Estimated by a model fitted to DFT

1. Ce(001)/N-terminated antiperovskite-structured Ti<sub>3</sub>AlN(001) stack: surrogate r2SCAN+rVV10 (remark: this method has passed no lab check, and failed one on pairs that react) ideal work of separation 2.32 J/m²